Machine-learning estimates, not calculations

With ML-predicted r²SCAN+rVV10, we obtain for rhombohedral Ti5Al2C3(0001) with a cubic YPt3(110) overlayer a work of separation of 5.35 J/m^2.
Calculations on monoclinic calcium orthovanadate (100) with a tetragonal Ti5Te4(110) overlayer with ML-predicted r²SCAN+rVV10 (remark: this method failed a lab check: work of separation) yield a work of separation of 0.96 J/m^2.
With ML-predicted r²SCAN+rVV10, we obtain for orthorhombic potassium peroxide (111) with a hexagonal Ti2AlC(0001) overlayer (remark: this method failed a lab check: work of separation) a work of separation of 0.44 J/m^2.
With ML-predicted r²SCAN+rVV10, we obtain for orthorhombic lithium triborate (100) with a cubic Nb3Pt(110) overlayer (remark: this method failed a lab check: work of separation) a work of separation of 1.62 J/m^2.